These calculated values have been blurred a little, so none is exact

Crystal	Space group	Case	Theory	Remark	Result
diamond-cubic Ge	Fd-3m	substitutional N on the Ge site as a nearest neighbour of the As_Ge substitutional defect	approximate HSE06	-	neutral-state association energy 1.23 eV
β-Ga2O3	-	C_O-Ge_Ga pair	approximate HSE06	the host may rearrange around C_O–Ge_Ga(+7); C_O–Ge_Ga(+7) may not be converged; C_O–Ge_Ga(+5) may not be converged; the host may rearrange around C_O–Ge_Ga(+5)	position of the +7/+5 level above the VBM 0.74 eV
Al2O3	R-3c	-2 state of substitutional Sn on the Al sublattice diffusing with a Al vacancy, corundum	approximate r2SCAN	1 of the search's elastic bands or relaxations gave no result, which could hide a lower path	energy barrier for diffusion (excluding formation) (within the (0 0 1) plane) 2.28 eV
HfZrO4	Pc	nearest-neighbor pair of a vacant zirconium site and a V_O vacancy, an ordered alloy	approximate HSE06	the host may rearrange around v_O–v_Zr(0)	(0/-2) level measured from the valence band maximum 1.45 eV
β-Si3N4	-	complex of substitutional B on the Si sublattice and a Ge_Si substitution	approximate HSE06	-	energy lowering upon pairing, B_Si(0) + Ge_Si(0) → B_Si–Ge_Si(0) 0.1 eV
BN	-	Al interstitial with charge +1, hexagonal	approximate r2SCAN	-	migration barrier (within the (0 0 1) plane) 0.23 eV
zinc-blende GaSb	F-43m	Be on Ga's site next to a vacancy of Ga	approximate HSE06	-	-2/-3 level, VBM-referenced 0.26 eV
monoclinic ZrO2	-	0 state of Pd on interstitial sites	approximate r2SCAN	-	migration barrier (within the (1 0 0) plane) 2.59 eV
HfSiO4	I41/amd	H atom at an interstitial site with charge +1, zircon-type	approximate HSE06	-	migration barrier (along [0 0 1]) 0.48 eV
InP	-	+1 state of the interstitial Ga atom, zinc-blende	approximate HSE06	-	hopping barrier for long-range diffusion (in all three dimensions) 1.22 eV
GeO2	P42/mnm	vanadium migration by the interstitial mechanism, rutile, charge +3, unpaired electrons: 2	approximate r2SCAN	-	migration energy along [0 0 1] 0.67 eV
WSe2	P63/mmc	Ta interstitial [0], bulk 2H, unpaired electrons: 5	approximate r2SCAN	If the spin changes on the way, to 1 unpaired electrons, the barrier in r2SCAN could be as low as 1.43 eV; If the spin changes on the way, to 3 unpaired electrons, the barrier in r2SCAN in the smaller cell could be as low as 1.36 eV	kinetic barrier to long-range diffusion (within the (0 0 1) plane) 1.73 eV
2H-WS2	P63/mmc	complex of a Cl_S substitution and a H_i interstitial	approximate HSE06	-	binding energy, neutral complex from neutral partners 1.27 eV
α-quartz SiO2	-	substitutional C on the O site and C substituting for O on neighbouring sites	approximate HSE06	C_O–C_O(-4) may not be converged	binding energy of the complex formed via C_O(-2) + C_O(-2) → C_O–C_O(-4) -2.72 eV
α-GaN	-	H interstitial with Li on the Ga sublattice as its nearest neighbour	approximate HSE06	-	complex binding energy for total charge +1 1.24 eV
monoclinic HfO2	P21/c	N at a site normally held by O paired with a single S atom replacing O at nearest-neighbour distance	approximate HSE06	a level of N_O–S_O may be missing	binding energy at E_F = mid-gap 0.08 eV
hexagonal La2O3	-	nearest-neighbor pair of the oxygen vacancy and strontium replacing a lanthanum atom	approximate HSE06	-	binding energy evaluated at mid-gap 0.29 eV
4H-SiC	-	sulfur atom occupying a carbon site beside sulfur on the carbon site	approximate HSE06	-	reaction energy gain for S_C(+1) + S_C(+2) → S_C–S_C(+3) -0.9 eV
silicon	-	vacancy-mediated N_Si (V_Si partner) carrying total charge 0, unpaired electrons: 1	approximate HSE06	The program warned of excitonic_instability at the lowest form or on the highest hop, so an electronic state may not be the lowest	kinetic barrier to long-range diffusion (in all three dimensions) 3.5 eV
zinc-blende GaAs	-	N atom at an interstitial site carrying total charge 0, unpaired electrons: 1	approximate r2SCAN	-	migration barrier (in all three dimensions) 1.62 eV
rock-salt MgO	-	Ga on the Mg sublattice in the first coordination shell of N substituting for O	approximate HSE06	-	binding energy associated with Ga_Mg(+1) + N_O(-1) → Ga_Mg–N_O(0) 1.23 eV
ZnSe	-	+2 state of Mn interstitial, zinc-blende, unpaired electrons: 5	approximate HSE06	-	long-range migration barrier (in all three dimensions) 0.78 eV
cubic In2O3	-	C_O-Mo_In complex	approximate HSE06	C_O–Mo_In(+6) has rearranged away from the named sites; C_O–Mo_In(+6) may not be converged; the host may rearrange around C_O–Mo_In(+6); the host may rearrange around C_O(+4); a level of C_O–Mo_In may be missing	binding energy (positive if they attract) (C_O(+4) + Mo_In(+2) → C_O–Mo_In(+6)) -2.65 eV
sinoite (Si2N2O)	-	nearest-neighbour configuration of the C_N substitutional defect and a single H interstitial	approximate HSE06	C_N–H_i(-2) is lower with its parts further apart	E_C − ε(0/-2) 0.76 eV